# Predictions of a model fitted to DFT for possibly hypothetical materials

Calculations on Zn<sub>2</sub>Dy<sub>2</sub>Ba<sub>3</sub>As<sub>2</sub>O<sub>5</sub> [P-1, triclinic] with ML-r2SCAN+rVV10 shifted to the HSE06 gap yield an absorption threshold for vertical transitions at α = 10 μm⁻¹ of 3.01 eV. Calculations on Y<sub>3</sub>Na<sub>3</sub>TeS<sub>8</sub> [R-3m, rhombohedral] with ML-r2SCAN shifted to the HSE06 gap yield an absorption threshold for vertical transitions at α = 10 μm⁻¹ of 3.03 eV. Calculations on PaNa<sub>2</sub>Te<sub>3</sub> [C2/m, monoclinic] with ML-r2SCAN+rVV10 shifted to the HSE06 gap yield an absorption threshold for vertical transitions at α = 10 μm⁻¹ of 3.65 eV. Calculations on Sn<sub>2</sub>PdAgF<sub>11</sub> [C2/m, monoclinic] with ML-r2SCAN shifted to the HSE06 gap yield an absorption threshold for vertical transitions at α = 10 μm⁻¹ of 3.16 eV. Calculations on BaSrSi<sub>2</sub>Hg<sub>2</sub>S<sub>8</sub> [Pc, monoclinic] with ML-r2SCAN+rVV10 shifted to the HSE06 gap yield an absorption threshold for vertical transitions at α = 10 μm⁻¹ of 3.92 eV. With ML-r2SCAN+rVV10 shifted to the HSE06 gap, we obtain for In<sub>6</sub>Y<sub>2</sub>Ca<sub>2</sub>SrS<sub>15</sub> [P6<sub>3</sub>mc, hexagonal] an absorption threshold for vertical transitions at α = 10 μm⁻¹ of 3.61 eV. Calculations on ordered K<sub>0.25</sub>Rb<sub>0.75</sub>C [P-62m, hexagonal] with ML-r2SCAN shifted to the HSE06 gap yield an absorption threshold for vertical transitions at α = 10 μm⁻¹ of 4.65 eV. With ML-r2SCAN+U shifted to the HSE06 gap, we obtain for Al<sub>7</sub>Co<sub>3</sub>O<sub>14</sub> [Cc, monoclinic] an absorption threshold for vertical transitions at α = 10 μm⁻¹ of 5.18 eV. Calculations on Ag5AlS4 [Pc] with ML-r2SCAN+rVV10 shifted to the HSE06 gap yield an absorption threshold for vertical transitions at α = 10 μm⁻¹ of 2.98 eV. Calculations on sodium rubidium calcium chloride (NaRbCa2Cl6) [R3, No. 146] with ML-r2SCAN+rVV10 shifted to the HSE06 gap yield an absorption threshold for vertical transitions at α = 10 μm⁻¹ of 7.44 eV. With ML-r2SCAN shifted to the HSE06 gap, we obtain for InYRb<sub>12</sub>O<sub>12</sub> [P-1, triclinic] an absorption threshold for vertical transitions at α = 10 μm⁻¹ of 4.44 eV. With ML-r2SCAN shifted to the HSE06 gap, we obtain for Sr4Mg3CdF16 [Pm] an absorption threshold for vertical transitions at α = 10 μm⁻¹ of 8.65 eV.